Estimated by a model fitted to DFT

When the Cd interstitial in the 0 charge state in tetragonal ZrO2 is calculated with estimated r2SCAN, the migration barrier is 0.94 eV.
We ran estimated HSE06 on a single S atom replacing As immediately neighbouring Cl at an interstitial site in zinc-blende GaAs and found that its binding energy for S_As(+1) + Cl_i(-1) → S_As–Cl_i(0) is 0.75 eV.